# Learned estimates of DFT results for materials that may not exist

| compound | symmetry | functional | mean electron mass [electron masses] |
|---|---|---|---|
| SnBe2GeP4 | I-4, #82 | ML-DFT-r2SCAN | 0.40 |
| Rb2GeMoS5 | P-1, #2 | ML-r²SCAN+rVV10 | 4.6 |